Machine-learning estimates, not calculations

surrogate hybrid DFT (HSE06) run on 4H-SiC, H–S defect pair (H(i)–S(Si)) (remark: shallow levels aren't counted) finished: transition level ε(0/+) measured from the VBM = 2.52 eV
ML-estimated hybrid DFT (HSE06) run on bixbyite In2O3, W hopping between interstitial positions, q=+4 finished: migration barrier = 1.63 eV
ML-estimated hybrid DFT (HSE06) run on beta-Ga2O3 (C2/m), Co–Zr defect pair (Co(i)–Zr(Ga)) (remark: shallow levels aren't counted) finished: transition level ε(2+/3+) measured from the VBM = 2.09 eV
ML-predicted hybrid DFT (HSE06) run on diamond (C), Co–N defect pair (Co(i)–N(C)) finished: E_bind (> 0 is attractive) for N(C)^{0} + Co(i)^{0} -> (N(C)–Co(i))^{0} = 2.88 eV
ML-predicted hybrid DFT (HSE06) run on diamond cubic Si (Fd-3m), interstitial Cu next to interstitial Si (remark: shallow levels aren't counted) finished: transition level ε(-/0) measured from the VBM = 0.95 eV
ML-hybrid DFT (HSE06) run on CuAu-I ordered InGaAs2 (P-4m2), vacancy of As next to interstitial Cr, an ordered alloy (remark: shallow levels aren't counted) finished: transition level ε(+/2+) measured from the VBM = 0.3 eV
estimated hybrid DFT (HSE06) run on theta-Al2O3 (C2/m), Cu–Na defect pair (Cu(i)–Na(Al)) (remark: shallow levels aren't counted) finished: transition level ε(0/+) measured from the VBM = 1.18 eV
estimated hybrid DFT (HSE06) run on wurtzite AlN (P63mc), S–Cl defect pair (S(N)–Cl(N)) (remark: shallow levels aren't counted) finished: transition level ε(2+/3+) measured from the VBM = 4.2 eV
surrogate hybrid DFT (HSE06) run on cubic GaSb, Na–Zr defect pair (Na(i)–Zr(Ga)) finished: E_bind (> 0 is attractive) for Zr(Ga)^{+} + Na(i)^{+} + 2 e⁻ -> (Zr(Ga)–Na(i))^{0} = 0.09 eV
ML-hybrid DFT (HSE06) run on wurtzite GaN (P63mc), interstitial F next to interstitial vanadium (V, which isn't a vacancy) finished: E_bind (> 0 is attractive) for neutral defects = 3.31 eV
ML-estimated hybrid DFT (HSE06) run on wurtzite BeO (P63mc), S on O's site next to Si on Be's site finished: E_bind (> 0 is attractive) for neutral defects = 1.12 eV
ML-predicted DFT (r2SCAN) run on hcp Ti, diffusion of Ti-site K via Ti vacancies finished: migration barrier = 1.27 eV